Surrogate-model predictions for possibly hypothetical materials.

Calculations on Mg$_7$Te$_4$Se$_2$S in Pmmm with ML-r2SCAN+rVV10 (remark: without LO-TO splitting) yield a highest Γ-point phonon frequency of 305 1/cm.
With ML-r2SCAN meta-GGA, we obtain for Cs$_3$K$_3$Ta$_2$O$_8$ in P-1 (remark: without LO-TO splitting) a highest Γ-point phonon frequency of 843 1/cm.
With ML-r2SCAN meta-GGA, we obtain for YbO(OH) in P21/m (remark: without LO-TO splitting) a highest Γ-point phonon frequency of 3747 1/cm.
Calculations on BiRhF$_6$ in R-3 with ML-r2SCAN meta-GGA (remark: without LO-TO splitting) yield a highest Γ-point phonon frequency of 558 1/cm.